Machine-learning estimates, not calculations

{"formula": "2H-MoS2", "sg": "P63/mmc", "case": "Ag on Mo's site next to Ca on Mo's site", "xc": "ML-estimated hybrid DFT (HSE06)", "remark": "shallow levels aren't counted", "transition level above valence band (-1/-2) [eV]": 0.79}
{"formula": "GaN", "case": "C on the Ga site next to Cl on the N site", "xc": "ML-estimated hybrid DFT (HSE06)", "remark": "shallow levels aren't counted", "transition level above valence band (+3/+1) [eV]": 2.17}
{"formula": "GaP", "case": "N on the P site next to a Be interstitial defect", "xc": "surrogate hybrid DFT (HSE06)", "binding energy (positive if they attract) (between neutral defects) [eV]": 0.76}
{"formula": "hexagonal GeO₂", "case": "Mg on the Ge site next to W on the Ge site", "xc": "estimated hybrid DFT (HSE06)", "binding energy (positive if they attract) (Fermi level at the host's own trapped hole's level) [eV]": -0.33}
{"formula": "Si", "case": "In hopping between interstitial positions, 3+ charge state", "xc": "surrogate DFT (r2SCAN)", "migration barrier [eV]": 1.36}
{"formula": "anatase TiO2", "sg": "I41/amd", "case": "N on O's site next to Sb on Ti's site", "xc": "ML-hybrid DFT (HSE06)", "binding energy (positive if they attract) (N_O(-1) + Sb_Ti(+1) → N_O–Sb_Ti(0)) [eV]": 0.28}
{"formula": "beta-Si₃N₄", "case": "Nb on the Si site next to Sr on the Si site", "xc": "estimated hybrid DFT (HSE06)", "binding energy (positive if they attract) (Fermi level at the valence band's top) [eV]": 0.28}
{"formula": "ferroelectric orthorhombic HfO₂", "case": "Mn on the Hf site next to an O interstitial", "xc": "surrogate hybrid DFT (HSE06)", "binding energy (positive if they attract) (Mn_Hf(0) + O_i(0) → Mn_Hf–O_i(0)) [eV]": 0.48}
{"formula": "2H-WSe₂", "case": "La on the W site next to Sn on the W site", "xc": "ML-hybrid DFT (HSE06)", "binding energy (positive if they attract) (Fermi level at the valence band's top) [eV]": 0.69}
{"formula": "Al₂O₃", "sg": "#167", "case": "Ge hopping between interstitial positions, corundum, 2- charge state", "xc": "estimated DFT (r2SCAN)", "migration barrier [eV]": 1.7}
{"formula": "HfSiO4", "sg": "I41/amd", "case": "In on Si's site next to Lu on Hf's site", "xc": "estimated hybrid DFT (HSE06)", "binding energy (positive if they attract) (In_Si(+1) + Lu_Hf(0) → In_Si–Lu_Hf(+1)) [eV]": 0.45}
{"formula": "CuAu-type In₀.₅Ga₀.₅As", "case": "Sc on the In site next to Sr on the Ga site, an ordered alloy", "xc": "surrogate hybrid DFT (HSE06)", "binding energy (positive if they attract) (Sc_In(0) + Sr_Ga(0) → Sc_In–Sr_Ga(0)) [eV]": 0.1}